Learned estimates of DFT results for possibly hypothetical materials (not calculations):

ML-r2SCAN run on Li2Mg3Br8 (space group C2/m, monoclinic) finished: mean electron effective mass = 0.34 electron masses
ML-r²SCAN+rVV10 run on Ge13H18BrClO3 (space group P21, monoclinic) finished: mean electron effective mass = 1.81 electron masses
ML-r²SCAN+rVV10 run on CsTl2NbO4 (space group Pmn21, orthorhombic) finished: mean electron effective mass = 0.74 electron masses
ML-r²SCAN+rVV10 run on C16H12Hg3N2O16 (space group P-1, triclinic) finished: mean electron effective mass = 4.5 electron masses
ML-r2SCAN run on SrAl2Si3O10 (space group P-1, triclinic) finished: mean electron effective mass = 0.48 electron masses
ML-r2SCAN run on Mg2O2SeS2 (space group C2/m, monoclinic) finished: mean electron effective mass = 0.41 electron masses
ML-r²SCAN+rVV10 run on CuC6N2H4SCl (space group Ima2, orthorhombic) finished: mean electron effective mass = 3.9 electron masses
ML-r²SCAN+rVV10 run on Ge3Se4 (space group I222, orthorhombic) finished: mean electron effective mass = 0.54 electron masses
ML-r2SCAN run on Ag10Ti4O13 (space group P-1) finished: mean electron effective mass = 0.88 electron masses
ML-r²SCAN+rVV10 run on C14H14AgN5O3 (space group P2/c, monoclinic) finished: mean electron effective mass = 4.9 electron masses
ML-r2SCAN run on Cu3ZnO4 (space group P-4m2, tetragonal) finished: mean electron effective mass = 2.37 electron masses
ML-r²SCAN+rVV10 run on Rb3Ru2Cl9 (space group C2/c, monoclinic) finished: mean electron effective mass = 16.9 electron masses